Estimated by a model fitted to DFT

formula, symmetry, system, method, remark, result
monoclinic hafnium(IV) oxide, #14, Al–K defect pair (Al(Hf)–K(i)), ML-predicted HSE06, -, "Eb (neutral pair from neutral constituents, energy cost of separating the pair) 5.78 eV"
zinc-blende carborundum, -, B–Sn defect pair (BC–SnSi), estimated HSE06, shallow levels aren't counted, trap level Et − Ev (+/0) 0.33 eV